Task: estimate the ML-HSE06 result for Na₃InBi₂S₆ in P3̄m1, trigonal.
Answer: estimated Eg^dir 2.47 eV

Q: What does ML-HSE06 give for the (20-1) surface of La2O2(MoO4) in C2/c (from the bulk band edges)?
A: The E_vac − E_CBM is 3.02 eV.